ML-r²SCAN gives Au and In on each other's sites in YAuIn [Pnma] (charge: 0) an antisite pair formation energy (nearby sites) of 0.82 eV.